formula & functional & interfacial energy [J/m^2] \\
\hline
VPt on In2AsP(110) & ML-DFT (r2SCAN) & 0.79 \\